formula	symmetry	functional	electron polaron binding energy Ep [meV]
Cs5Nd5Te3Se5S2	P-3	ML-r²SCAN	50
Y2SO6	Cm	ML-r²SCAN	237